A machine-learned model estimated all of the following values to approximate the stated functional; they are not calculations or measurements. Some random noise has been added.

Modelling the Cu(111)/Ga2O3(100) (β-gallia structure) stack with 1.1e15 atoms/cm² of H between the layers (remark: not checked against measurements) with estimated r2SCAN, one finds that the separation energy per unit area (after relaxation, impurity kept on the side that minimizes the energy) is 0.1 J/m².
For reference, the estimated r2SCAN+rVV10 work of adhesion (energy per area to part the interface into relaxed surfaces, leaving the impurity where the energy is lower) for an interface holding 9.6 atoms/nm² of Mg between Cr(110) and rock salt-type VC(110) (remark: this method has passed no lab check, and failed one on pairs that react) is about 2.2 J/m².
Evaluating the work of separation after relaxation for an interface holding 8.1e14 H atoms per square centimetre between Pd(001) and W-ended CuAl2-type W2B(001) (remark: not checked against measurements) with estimated r2SCAN gives about 3.52 J/m².
For the relaxed film-substrate work of separation for the Bi(0001)/MgO(001) (rock salt structure) interface after the addition of 2.8e14 S atoms per square centimetre (remark: not checked against measurements), the estimated r2SCAN value is 0.25 J/m².
Next is Sb(0001)/A-type sesquioxide-type La2O3(0001) with 6.7 O atoms per square nanometre between film and substrate (remark: this method failed a lab check: a work of adhesion's change between two substrates), where estimated r2SCAN+rVV10 puts the interfacial work of separation at 0.5 J/m2.
